orthorhombic perovskite BaTiO3 (010) on top of Ba2ZrO4 (001) / ML-r2SCAN+rVV10 / interface dipole barrier 1.0 eV